# Neural-network predictions for real and hypothetical materials (not calculations)

Calculations on In2ZrCa21S19O7 [C2/c] with ML-r2SCAN meta-GGA yield a Frohlich constant for electrons of 3.02.
Calculations on In4CI5 [R3m] with ML-r2SCAN+rVV10 yield a longitudinal sound velocity of 2.32 km/s.
Calculations on ordered ScGa0.25Al0.75 [P4/mmm] with ML-r2SCAN meta-GGA yield a bulk modulus of 82 GPa.
Calculations on B2GeO5 [P-1] with ML-HSE06 hybrid DFT yield an index of refraction (n) of 1.68.
Calculations on Zr2GeTeIrRh [P-1] with ML-r2SCAN meta-GGA yield a Frohlich constant for electrons of 0.44.
Calculations on BIrF6 [R-3] with ML-r2SCAN meta-GGA yield an estimated hydrostatic deformation potential of the lowest direct gap (dE/d ln V) of -2.02 eV.
With ML-r2SCAN+rVV10, we obtain for C28F22Cl4O4 [P-1] a spacing of the two lowest CBs of 0.87 eV.
With ML-r2SCAN shifted to the HSE06 gap, we obtain for Rb3P4H12F3 [I-43d] a threshold energy for direct absorption of 1 per micrometer of 5.66 eV.
With ML-r2SCAN+U, we obtain for SnAl2MnO6 [R3] (at a temperature of 300 K) a phonon frequency below which 50% of the heat is carried of 78.0 cm-1.
Calculations on Pd8Ge [P-31m] with ML-r2SCAN meta-GGA yield a VLT (10 nm film) of 23.9 %.
With ML-r2SCAN meta-GGA, we obtain for CaSc2PtO6 [P21/c] (at 300 K) a C_V/V of 2.72 MJ/(m³ K).
Calculations on HgRb6Se4 [P63mc] with ML-r2SCAN+rVV10 yield a C44 of 10.3 GPa.
Calculations on Sc3Ag5Sr2 [I-42d] with ML-r2SCAN meta-GGA yield a product of electrical resistivity ρ and carrier mean free path λ of 25.5 ×10⁻¹⁶ Ω m².
Calculations on W2InAgO8 [P-3m1] with ML-r2SCAN meta-GGA yield a m_e* along c of 4.4 m₀.
Calculations on AlIr2Y [P4/mmm] with ML-r2SCAN meta-GGA yield a solar-weighted absorptance of an optically thick sample of 41.7 %.
With ML-r2SCAN meta-GGA, we obtain for Pt4Ni3Ta2 [C2/m] a crystal binding energy relative to isolated atoms of 6.39 eV/atom.